Rough figures, taken from calculations and perturbed at random.

Question: For the β-(InₓGa₁₋ₓ)₂O₃ (x = 0.125)/β-AlInₓGa₁₋ₓO₃ (x = 0.5) heterojunction (substrate: β-Ga₂O₃(−201)) (remark: this method failed a lab check: barrier for holes), what is the hole barrier from the first layer into the second layer in approximate dielectric-dependent hybrid with spin–orbit coupling? Answer: -0.36 eV.
The approximate r2SCAN meta-GGA result for the lowest total energy found for defects 4.7 Å apart minus that of the nearest pair in the 0 charge state of B on Ga's site next to N on As's site in zinc-blende GaAs (F-43m) is -0.73 eV.
With exchange and correlation described by approximate r2SCAN meta-GGA, the upper bound on the 3D migration barrier for As migration by the interstitial mechanism in GeO2 (P3121, α-quartz, charge -1) is 2.05 eV.
The entry for the Ga(Hf)–La(Hf) center in ordered Hf₀.₅Zr₀.₅O₂ (Pc, an ordered alloy) (remark: the host may rearrange around Ga_Hf–La_Hf(+1); a lower state of Ga_Hf–La_Hf(+1) may be missing; the host may rearrange around La_Hf(+1)) records the approximate HSE06 hybrid DFT binding energy of the complex (positive if bound) for (Ga(Hf)-La(Hf))⁺ from Ga(Hf)⁰ + La(Hf)⁺ as about 1.59 eV.
System: C substituting for Ge at the interface between GaAs and the Ge(110) substrate (0.73×10¹⁴ per cm²); functional: approximate r2SCAN meta-GGA; change in the band discontinuities (GaAs minus germanium): about 0.00 eV.
If approximate HSE06 hybrid DFT is used for diffusion of O-site Cl via O vacancies in rhombohedral AlLaO₃ (R-3c, +1 charge state) (remark: The final single points moved r2SCAN's barrier by +0.20 eV, so it depends on the k-points, or on which electronic state a run finds), the resulting peak energy of the highest guest-atom jump is 3.4 eV.
In the approximate HSE06 hybrid DFT description of diffusion of interstitial P in MgO (-1 charge state), the barrier to long-range migration in three dimensions is about 0.9 eV.
If you need the transition level ε(2+/+) measured down from the CBM for F on O's site next to interstitial O in beta-Ga2O3 (C2/m) (remark: the host may rearrange around F_O–O_i(+2); the host may rearrange around F_O–O_i(+1)), approximate HSE06 hybrid DFT gives 3.40 eV.
The predicted binding energy of the complex (positive if bound) for neutral defects for the S(As)–S(As) center in AsGa (remark: the host may rearrange around S_As–S_As(0)), using approximate HSE06 hybrid DFT, is 0.1 eV.
Within the approximate r2SCAN (Ansatz, relaxing) approximation, the average segregation energy per defect for a Σ3(112) boundary in molybdenum with one atom removed from the tightest site per 2-fold cell takes the value about -0.41 eV.
